Neural-network predictions for materials that may not exist.

Compound; Space group; System; Theory; Remark; Result
CaY2B10O19; C2; Ca migration by the vacancy mechanism, charge: 2, path: the easiest; ML-HSE06 on a learned potential's paths; -; migration energy 2.95 eV
Rb2Y; P63/mmc; (10-11) surface; ML-r2SCAN+rVV10; -; E_surf 0.20 J/m2
K2GaO2(OH); Pnma; -; ML-DFT (r2SCAN); -; static dielectric constant ε0 8.4
amorphous As81Al10Ge9 oxide; -; -; ML-r2SCAN with HSE06's shift; "a learned potential made the glass; this method failed a lab check"; predicted optical band gap (Tauc) 4.45 eV
La2ZrAlSb5(10-12) surface; P6_3/mmc; -; ML-DFT (r2SCAN); -; E_surf 0.67 J/m2
amorphous La48Hf30Ba22 oxide; -; -; ML-r2SCAN with HSE06's shift; "a learned potential made the glass; this method failed a lab check"; predicted optical band gap (Tauc) 5.08 eV
Ta5AuC4; Cmc21; -; ML-DFT (r2SCAN); -; bulk modulus B0 273 GPa
crystalline Re3W/ZrO2; -; -; ML-DFT (r2SCAN); a learned potential made the glass; unrelaxed Wad 2.63 J/m2